Estimates, from a fitted model

compound | ML-estimated enthalpy of formation [eV per atom]
YB3: -0.62
ordered Rb0.5Na0.5I: -1.6
indium molybdate: -1.9
indium(III) chloride: -1.4
europium digermanide (Fm-3m, No. 225): -0.62
TeH2: 0.10
Mn2SiTe4 (R-3, No. 148): -0.40
dysprosium bromide Dy7Br10: -1.8
Cu5P2S10: -0.30
PtN: 0.35
praseodymium titanium oxide Pr0.02Ti0.98O2 (I41/amd, No. 141): -3.3
yttrium iron germanide YFeGe (P4/nmm, No. 129): -0.61
molybdenum sesquioxide: -1.9
vanadium germanide V2Ge5: -0.15
Ca3Ti2Cr3O16: -2.6
intermetallic Ir3Ag (Fm-3m, No. 225): 0.19
tantalum indium telluride TaIn0.08Te0.92: -0.33
OsS4: -0.29
H2SnO3: -1.5
SbI5: -0.17
neodymium niobium rhenium oxide Nd3Nb3Re4O26: -2.5
neodymium tungsten oxide Nd6WO12: -3.5
intermetallic GdAl1.6Fe0.4 (P63/mmc, No. 194): -0.47
intermetallic ScBe2: -0.24
K3Ho(PO4)2: -2.9
O13Ti2Y6: -3.8
Cd2N6: 0.53
intermetallic BaAl9Rh2: -0.55
dysprosium tin sulfide Dy2Sn2S7: -1.4
Tl12AsSe2I11: -0.51
europium chromium silicide EuCr2Si10: -0.27